ML estimates for materials that may not exist (not first-principles results):

We ran ML-r2SCAN+rVV10 with HSE06 band edges on monolayer MoSi2N4 in contact with TaN (110) (remark: this method failed a lab check) and found that its electron Schottky barrier is -0.01 eV.
We ran ML-r2SCAN+rVV10 on I4/mmm Nd2O2Te (103) on F-43m HoNiSb (110), coincidence cell 3 (remark: this method failed a lab check) and found that its separation work is 1.26 J/m^2.
We ran ML-r2SCAN+rVV10 with HSE06 band edges on Pmmn RuB2(100) on I41/amd ThSiO4(110) (remark: this method failed a lab check) and found that its electron Schottky barrier is 2.31 eV.
We ran ML-HSE06 on Ce2PaS6 (No. 71) and found that its estimated bandgap is 0.00 eV.